Learned estimates of DFT results for possibly hypothetical materials.

Crystal & Symmetry & Functional & Hole effective mass mh* [m₀] \\
\hline
K4P3O7(O2)4·2H2O & P-1, triclinic & ML-r²SCAN & 32.0 \\